Machine-learning estimates for real and hypothetical materials (not first-principles results).

Fe (100) contact to monolayer TiS3; ML-r2SCAN+rVV10; energy per unit area to separate the interface into unrelaxed slabs: 4.22 J m-2